Values estimated by a neural network for real and hypothetical materials (not first-principles results):

Calculations on a (0001)-oriented surface of lanthanum cobalt bromide La₂Co₂Br (P6̄m2, hexagonal) with ML-r2SCAN yield a work function of 3.63 eV.